Calculated results with some random noise added

approximate hybrid DFT (HSE06) gives S on O's site next to interstitial Li in monoclinic HfO2 (P21/c) (remark: S_O–Li_i(+5) may not be converged; a level of S_O–Li_i may be missing) a transition level above valence band (+5/+3) of 1.85 eV.